Estimated by a model fitted to DFT

MgO in Fm-3m, Ba on Mg's site next to Zn on Mg's site by estimated HSE06 → E_b (energy released on pairing) for Ba_{Mg}^{0} + Zn_{Mg}^{+} -> (Ba_{Mg}-Zn_{Mg})^{+} 0.42 eV
zinc blende ZnSe, diffusion of the Ta_{Zn}-V_{Zn} complex, charge state -2 by ML-predicted HSE06 → migration barrier 1.64 eV
CuAu-I ordered InGaAs2 in P-4m2, Te on As's site next to interstitial Mn, an ordered alloy by ML-predicted HSE06 → E_b (energy released on pairing) for Te_{As}^{+} + Mn_{i}^{+} -> (Te_{As}-Mn_{i})^{2+} -0.21 eV
rutile GeO2, C_{O}-Be_{Ge} associate by surrogate HSE06 → E_b (energy released on pairing) for Be_{Ge}^{0} + C_{O}^{4+} -> (Be_{Ge}-C_{O})^{4+} 5.53 eV
sinoite (Si2N2O), P_{O}-Mg_{Si} associate by ML-predicted HSE06 (remark: shallow levels aren't counted) → (3+/+) level's depth below the conduction band minimum 5.16 eV
zinc blende GaAs, Hf_{i} migration, charge state +2 by surrogate r2SCAN → migration barrier 1.74 eV
wurtzite GaN, Cr_{i}-S_{N} associate by estimated HSE06 (remark: shallow levels aren't counted) → (3+/2+) level relative to the valence band maximum 1.09 eV
beta-SiC, Cr_{i}-Al_{Si} associate by ML-estimated HSE06 → E_b (energy released on pairing) for neutral defects 2.72 eV
ZrSiO4 in I41/amd, As migration by the vacancy mechanism, zircon-type, on O's site, paired with a vacancy of O, charge +1 by ML-estimated r2SCAN → migration barrier 2.69 eV
zinc blende GaP, F_{i} migration, charge state +1 by ML-estimated r2SCAN → migration barrier 1.52 eV
zinc blende BAs, Ba_{i} migration, charge state +2 by ML-predicted r2SCAN → migration barrier 1.79 eV
wurtzite ZnO in P63mc, Cu_{i}-La_{Zn} associate by ML-HSE06 → E_b (energy released on pairing) for La_{Zn}^{+} + Cu_{i}^{2+} -> (La_{Zn}-Cu_{i})^{3+} -0.92 eV